Compound & Symmetry & Method & Birefringence at 589 nm \\
\hline
Rb2Tm4S7 & P21/c & ML-r²SCAN+rVV10 shifted to the HSE06 gap & 0.083 \\
C$_{28}$H$_{24}$CdW$_2$O$_2$S$_2$ & P-1 & ML-r²SCAN+rVV10 shifted to the HSE06 gap & 0.39 \\
Tl$_2$LaNpS$_4$ & P2/m & ML-r²SCAN+rVV10 shifted to the HSE06 gap & 0.160 \\
Cs$_2$NiGeS$_4$ & C2/c & ML-r²SCAN+rVV10 shifted to the HSE06 gap & 0.222 \\
SnNb2F12 & Pnnm & ML-r²SCAN shifted to the HSE06 gap & 0.039 \\
strontium orthosilicate & Pnnm & ML-r²SCAN shifted to the HSE06 gap & 0.0169 \\
C$_7$H$_{11}$MnN$_2$O$_4$Ca & P2$_1$ & ML-r²SCAN+rVV10 shifted to the HSE06 gap & 0.061 \\
Rb$_2$KGaAs$_2$ & Ibam & ML-r²SCAN+rVV10 shifted to the HSE06 gap & 0.33 \\
Mg4NiO5 & Fdd2 & ML-r²SCAN+U shifted to the HSE06 gap & 0.0138 \\
Tl$_3$Y$_2$SbO$_6$ & C2/m & ML-r²SCAN shifted to the HSE06 gap with spin–orbit coupling & 0.31 \\
NaY$_3$GeS$_7$ & P6$_3$ & ML-r²SCAN shifted to the HSE06 gap & 0.0212 \\
LaScF$_6$ & R-3m & ML-r²SCAN shifted to the HSE06 gap & 0.0243 \\
PbErCuSe$_3$ & Pnma & ML-r²SCAN+rVV10 shifted to the HSE06 gap & 0.169 \\
LiNaNpF6 & P-31c & ML-r²SCAN shifted to the HSE06 gap & 0.0232 \\
Li$_4$Mg$_2$MnGeS$_8$ & I-42m & ML-r²SCAN shifted to the HSE06 gap & 0.213 \\
Sr$_2$CaSnSe$_4$ & P-1 & ML-r²SCAN+rVV10 shifted to the HSE06 gap & 0.134 \\
Cs$_6$PuO$_6$ & R-3 & ML-r²SCAN shifted to the HSE06 gap & 0.0236 \\
La$_4$H$_{20}$MnN$_4$O$_{18}$V$_6$ & P-1 & ML-r²SCAN+U+rVV10 shifted to the HSE06 gap & 0.095 \\
CsLuMnO$_3$ & Cmcm & ML-r²SCAN+U shifted to the HSE06 gap & 0.096 \\
K$_2$Mg$_2$Mo$_3$O$_{12}$ & P2$_1$/c & ML-r²SCAN shifted to the HSE06 gap & 0.0182 \\
Rb$_3$ZrF$_7$ & P4/mbm & ML-r²SCAN shifted to the HSE06 gap & 0.0042 \\
LuAl$_2$AmO$_6$ & Imm2 & ML-r²SCAN shifted to the HSE06 gap & 0.075 \\
Er$_2$(CN$_2$)NBr & Cmmm & ML-r²SCAN+rVV10 shifted to the HSE06 gap & 0.199 \\
AuGa$_4$Se$_5$ & Cmcm & an ML model of an independent-particle absorption spectrum (r²SCAN, shifted to HSE06's gap) & 0.30 \\
K$_2$NbO$_3$ & P-1 & ML-r²SCAN+rVV10 shifted to the HSE06 gap & 0.34 \\
Li$_2$PbSiSe$_4$ & I-42m & ML-r²SCAN shifted to the HSE06 gap with spin–orbit coupling & 0.146 \\
Rb$_2$PrZnH$_7$ & P2$_1$ & ML-r²SCAN shifted to the HSE06 gap & 0.049 \\
Fr$_2$SrLu$_2$Cr$_{10}$Fe$_2$O$_{21}$ & Cm & ML-r²SCAN+U shifted to the HSE06 gap & 0.095 \\
KNaNi$_2$O$_4$ & P2$_1$/c & ML-r²SCAN+U shifted to the HSE06 gap & 0.63 \\
Rb4CrSnSe8 & I4 & ML-r²SCAN+rVV10 shifted to the HSE06 gap & 0.74 \\
SrBe2(PO4)2 & P-1 & ML-r²SCAN shifted to the HSE06 gap & 0.0133 \\
Na$_3$IrO$_3$ & Cmcm & ML-r²SCAN shifted to the HSE06 gap & 0.56 \\